Machine-learning estimates, not calculations

According to ML-predicted HSE06, Mn on B's site next to interstitial C in h-BN (P63/mmc) has a binding energy of the -2 complex of 1.27 eV.
At the ML-predicted HSE06 level, N on O's site next to Sn on Hf's site in monoclinic HfO2 (P21/c) shows a binding energy (positive if they attract) (N_O(-1) + Sn_Hf(-2) → N_O–Sn_Hf(-3)) of -0.6 eV.
According to estimated HSE06, the N_O-Sr_Ga complex in β-Ga2O3 (C2/m) has a binding energy of the complex formed via N_O(+1) + Sr_Ga(-1) → N_O–Sr_Ga(0) of 0.35 eV.
According to ML-estimated HSE06, rhenium replacing a zirconium atom beside aluminum at a zirconium site in monoclinic ZrO2 (remark: shallow levels aren't counted) has a 0/-1 thermodynamic level (from VBM) of 3.92 eV.
At the ML-predicted HSE06 level, a complex of Zr in place of one Al atom and interstitial Ni in α-Al2O3 (remark: shallow levels aren't counted) shows a transition level for -1/-2 relative to the VBM of 7.82 eV.
According to estimated HSE06, the first-neighbour pair formed by Ti substituting for W and a single Si atom replacing W in 2H-WS2 has a pair binding energy for a Fermi level at the valence band's top of 0.13 eV.
At the ML-estimated HSE06 level, a nearest-neighbor pair of substitutional Sn on the Si sublattice and I at an O site in low quartz (SiO2) (remark: shallow levels aren't counted) shows a CBM-referenced depth of ε(+3/+2) of 7.37 eV.
At the estimated HSE level, P on C's site next to interstitial vanadium (V, which isn't a vacancy) in 4H-SiC (P63mc) shows a binding energy (positive if they attract) (between neutral defects) of 0.92 eV.
At the estimated HSE06 level, one Zn atom in place of a host Si atom and substitutional Cu on the Si site side by side in silicon (remark: shallow levels aren't counted) shows a depth of the -1/-2 level below the CBM of 0.16 eV.
According to estimated HSE06, F on O's site next to interstitial N in rutile TiO2 (P42/mnm) (remark: shallow levels aren't counted) has a +3/+2 ionization level above the VBM of 1.45 eV.
At the surrogate r2SCAN level, interstitial As diffusion in WSe2 (P63/mmc) (bulk 2H, charge +3) shows a hopping barrier for long-range diffusion of 1.45 eV.
According to ML-estimated r2SCAN, Sb on Mg moving with a neighbouring V_Mg in the -1 charge state in rock-salt MgO has a migration barrier of 2.61 eV.
At the ML-HSE06 level, a nearest-neighbor pair of a C_i interstitial and Sn replacing an In atom in zinc-blende InP (F-43m) shows an energy lowering upon pairing, Sn_In(+1) + C_i(0) → Sn_In–C_i(+1) of 0.28 eV.
According to ML-estimated HSE06, Ti occupying one In site immediately neighbouring an empty In lattice site in In0.5Ga0.5As, with In and Ga in alternate (001) planes (the real alloy is mostly random) (remark: shallow levels aren't counted) has a CBM-referenced depth of ε(-1/-2) of 0.07 eV.
According to ML-HSE06, a nearest-neighbor pair of a nickel atom at an interstitial site and a beryllium atom occupying a gallium site in wurtzite GaN has a neutral-state association energy of 2.77 eV.
At the surrogate HSE06 level, Na substituting for Cu paired with an extra, interstitial Be atom in Cu2O (Pn-3m) (remark: shallow levels aren't counted) shows a ε(+1/0) measured down from the conduction band edge of 0.54 eV.
At the ML-predicted HSE06 level, La on Zn's site next to interstitial C in zinc-blende ZnTe shows a pair binding energy (La_Zn(+1) + C_i(0) → La_Zn–C_i(+1)) of 0.43 eV.
At the ML-estimated HSE06 level, the V_O-K_i pair in hexagonal La2O3 shows a binding energy when E_F lies at mid-gap of -0.05 eV.
At the ML-predicted HSE06 level, the nearest-neighbour pair of interstitial H and a single Se atom replacing O in wurtzite ZnO (P63mc) shows a fixed-charge binding energy (q = +1) of 0.09 eV.
According to estimated HSE06, Ni_Ge bound to a nearest-neighbour Ge vacancy, q = 0 in Ge (diamond-cubic) has a hopping barrier for long-range diffusion of 1.03 eV.
At the surrogate HSE06 level, a nearest-neighbor pair of La replacing an Al atom and substitutional As on the N sublattice in wurtzite AlN shows a E_B (neutral) of -0.07 eV.
According to ML-HSE06, As on O's site next to Nb on Zn's site in InGaZnO4 (P2/m) (an ordered alloy) has a pair binding energy for a Fermi level at mid-gap of 0.65 eV.
At the ML-predicted HSE06 level, Te in interstitial configuration in charge state -2 in ZrSiO4 (zircon-type) shows a migration barrier of 0.6 eV.
At the ML-predicted HSE06 level, the O_C substitutional defect adjacent to F at an interstitial site in diamond shows a binding energy (attraction positive) for O_C(-1) + F_i(-1) → O_C–F_i(-2) of 1.05 eV.